Predictions of a model fitted to DFT for possibly hypothetical materials (not first-principles results).

According to ML-DFT (r2SCAN), Be3 Cd2 Mg5 Te10 (space group Cm) has a r2SCAN electronic dielectric constant of 6.05.
At the ML-DFT (r2SCAN) level, Cu3 In2 Mg1 (space group P4/mmm) shows a predicted bandgap energy of 0.00 eV.
At the ML-HSE06 with spin-orbit coupling where it matters, over all directions level, Ca5 Po1 Te4 (space group Cm) shows an effective mass of electrons of 0.41 m_0.
According to ML-r2SCAN+rVV10 with HSE06 band edges, the point defect V_Al in Al1 Ga6 P3 Sb4 (space group P6₃mc) (remark: further charges may be stable) has an acceptor ionization energy (0/−) of 0.03 eV.